Task: estimate the ML-r²SCAN result for GeFe$_3$S$_4$ in P-43m.
Answer: bulk modulus 54 GPa

Task: estimate the ML-r²SCAN result for 4H-SiC (000-1) contacted by NiSi.
Answer: interface energy 1.94 J/m²

Q: What does ML-r2SCAN+rVV10 give for HfMnTe$_4$ in P2/m (remark: without LO-TO splitting)?
A: The highest zone-center phonon frequency is 215 cm-1.

Q: What does ML-r²SCAN give for amorphous La-B-Zr (28 at.% B and 19 at.% Zr, balance La) (remark: a learned potential made the glass)?
A: The density is 6.01 g/cm³.

Task: estimate the ML-r2SCAN+rVV10 result for a two-layer AcAgP$_2$Se$_6$ slab (remark: this method failed a lab check).
Answer: work of separation 0.264 J/m²

Task: estimate the ML-HSE result for Cs2LiScCl6 in P4/mmm.
Answer: predicted band gap 4.96 eV

Task: estimate the ML-r²SCAN result for Rh$_{13}$Ir$_4$V$_{15}$Mg in P2/m.
Answer: predicted band gap 0.00 eV

Q: What does ML-r²SCAN give for the (Th_Te + Te_Th) defect complex in Th$_5$Te$_4$ in I4/m (charge: 0)?
A: The energy to exchange two nearby atoms is 2.54 eV.